## Y5Hf2Ti3N7 [P-6m2, No. 187], neutral vacancy on the N sublattice, N-rich
ML-DFT-r2SCAN results
energy of formation: 4.1 eV

## Ce2WO6 [I4_1/acd, No. 142], neutral vacancy on the W sublattice, W-rich
ML-DFT-r2SCAN results
energy of formation: 4.8 eV

## Mg10(O2)(PO4)6 [P-3, No. 147], neutral vacancy on the P sublattice, P-rich
ML-DFT-r2SCAN results
energy of formation: 13.4 eV

## MnFe2SiO6 [P-1, No. 2], neutral vacancy on the Si sublattice, Si-rich
ML-r2SCAN+U results
energy of formation: 8.7 eV

## Y6CuAg2 [P-62m], neutral Cu vacancy, Cu-rich
ML-DFT-r2SCAN results
energy of formation: 0.9 eV

## MgAu2F8 [P2_1/c, No. 14], neutral vacancy on the Mg sublattice, Mg-rich
ML-DFT-r2SCAN results
energy of formation: 11.8 eV

## K2OsO2Cl4 [I4/mmm, No. 139], neutral vacancy on the Os sublattice, Os-rich
ML-r2SCAN+U results
energy of formation: 6.1 eV

## Ti3Te2O4 [Cmcm], neutral O vacancy, O-rich
ML-HSE06+D3 results
energy of formation: 4.9 eV

## WO3 [R-3c], neutral O vacancy, O-rich
ML-DFT-r2SCAN results
energy of formation: 3.3 eV

## Ba2LiNbO6 [Fm-3m, No. 225], neutral vacancy on the O sublattice, O-rich
ML-DFT-r2SCAN results
energy of formation: -0.4 eV

## Sc2HfN [R-3m], neutral N vacancy, N-rich
ML-DFT-r2SCAN results
energy of formation: 4.6 eV

## ScAl2Ge9N6 [P321, No. 150], neutral vacancy on the N sublattice, N-rich
ML-DFT-r2SCAN results
energy of formation: 3.8 eV

## V4P2N [Pbam, No. 55], neutral vacancy on the N sublattice, N-rich
ML-DFT-r2SCAN results
energy of formation: 2.9 eV

## CaMn14Ru35 [P3_221, No. 154], neutral vacancy on the Mn sublattice, Mn-rich
ML-DFT-r2SCAN results
energy of formation: 2.1 eV

## Ba7CuO8 [P4/mmm], neutral Ba vacancy, Ba-rich
ML-r2SCAN+U results
energy of formation: 5.7 eV

## BaAl5 [I4_1/amd, No. 141], neutral vacancy on the Ba sublattice, Ba-rich
ML-DFT-r2SCAN results
energy of formation: 2.8 eV